crystal, theory, remark, work of separation [J/m²]
rhombohedral Sr3P2O8(0001)/cubic LaAlO3(100) stack, ML-r²SCAN+rVV10, this method failed a lab check, 1.47
body-centered cubic Mo(110)/rhombohedral CdCN2(01-12) stack, ML-r²SCAN+rVV10, this method failed a lab check, 2.00
hexagonal BaNiO3(10-10)/tetragonal InGaSb2(100) [zincblende (110)] stack, ML-r²SCAN+rVV10, this method failed a lab check, 0.46
Pbca PdS2(001) on R-3c Ga2O3(01-12), ML-r²SCAN+rVV10, this method failed a lab check, 0.57
B1 HoAs(100)/orthorhombic perovskite SrNbO3(010) stack, ML-r²SCAN+rVV10, this method failed a lab check, 1.94
orthorhombic Ca3VN3(001)/hexagonal V2AlC(0001) stack, ML-r²SCAN+rVV10, this method failed a lab check, 2.85
cubic TiW(100) [bcc (100)]/monoclinic HgCdO2(11-1) stack, ML-r²SCAN+rVV10, this method failed a lab check, 4.68
orthorhombic CoGe2(110)/cubic spinel ZnAl2S4(110) stack, ML-r²SCAN+rVV10, this method failed a lab check, 1.06
rhombohedral SrSn2As2(0001)/rhombohedral Ba3Nb2O8(01-12) stack, ML-r²SCAN+rVV10, this method failed a lab check, 0.42
face-centered cubic Au(111)/rhombohedral AgScO2(0001) stack, ML-r²SCAN+rVV10, this method failed a lab check, 1.59
cubic TiRu(110)/cubic RuGe(100) stack, ML-r²SCAN+rVV10, this method failed a lab check, 4.29
cubic NaF(100)/tetragonal KrF2(112) stack, ML-r²SCAN+rVV10, this method failed a lab check, 0.14
hexagonal Cd(0001)/ferroelectric orthorhombic HfO2(210) stack, ML-r²SCAN+rVV10, this method failed a lab check, 0.77
"cubic KBr(100)/tetragonal SnO2(110) stack, fit 4", ML-r²SCAN+rVV10, this method failed a lab check, 0.57
Pnma MoO3(100) on P4/nmm PrOI(001), ML-r²SCAN+rVV10, this method failed a lab check, 0.19
cubic BaF2(111)/rock-salt NiO(100) stack, ML-r²SCAN+rVV10, this method failed a lab check, 0.69